Machine-learning estimates, not calculations

α-Al2O3 in R-3c, titanium substituting for aluminum beside lithium replacing an aluminum atom by ML-HSE06 → binding energy (positive if they attract) (Li_Al(+1) + Ti_Al(+1) → Li_Al–Ti_Al(+2)) -0.01 eV
α-quartz SiO2, Na substituting for Si adjacent to the Ga_Si substitutional defect by ML-estimated HSE06 → pair binding energy at total charge 0 1.95 eV
3C-SiC, one F atom in an interstitial position and one Be atom in place of a host Si atom side by side by surrogate HSE06 → binding energy (positive if they attract) (Be_Si(-1) + F_i(+1) → Be_Si–F_i(0)) 2.45 eV
beta-Ga2O3 in C2/m, P atom occupying a Ga site next to a Ni atom at an interstitial site by estimated HSE06 (remark: shallow levels aren't counted) → E(+3/+2) − E_VBM 2.31 eV
polar orthorhombic HfO2, substitutional N on the O sublattice next to a vacancy on the O site by surrogate HSE06 → binding energy (attraction positive) for N_O(-1) + v_O(0) → N_O–v_O(-1) 0.12 eV
monoclinic ZrO2, one Y atom in place of a host Zr atom adjacent to P at a site normally held by O by ML-HSE06 → binding energy of the -2 complex -0.22 eV
silicon, single Ge atom replacing Si next to the Ag_Si substitutional defect by ML-HSE06 → stabilization energy of the pair in Ag_Si(+1) + Ge_Si(0) → Ag_Si–Ge_Si(+1) 0.14 eV
wurtzite GaN, In_Ga-C_i complex by surrogate HSE06 → binding energy in the neutral charge state 0.06 eV